# Approximate values from a learned model for possibly hypothetical materials (not calculations)

1. Ga(010)–scheelite-structured BaWO4(101) interface: ML-r²SCAN+rVV10 with HSE06 band edges n-type Schottky barrier 2.8 eV
2. Ta4VB6 (Cmmm, No. 65): ML-r²SCAN unscreened plasma frequency ωp from the r²SCAN functional 4.6 eV
3. Cs12V12Bi7SbO48 (I-4): ML-r²SCAN+U average electron effective mass 6 m_e
4. Pt(001)–MoSi-terminated A15-structured Mo3Si(001) interface: ML-r²SCAN+rVV10 (remark: this method failed a lab check) work of interfacial separation per unit area 5.0 J m-2
5. Th2Rh12As7 (P-3, No. 147), (21-31)-oriented surface: ML-r²SCAN E_surf 1.4 J m-2
6. Al(100)/1L SnS junction: ML-r²SCAN+rVV10 unrelaxed W_sep 0.5 J m-2
7. La6Mn2InNi3 (R-3, No. 148): ML-r²SCAN G 15 GPa
8. Ir2SiS6 (C2/m, No. 12), substitutional Zn impurity at the Si site (Zn_Si), in the growth that favours it most: ML-r²SCAN+rVV10 with HSE06 band edges (remark: further charges may be stable) defect formation energy at mid-gap 1.1 eV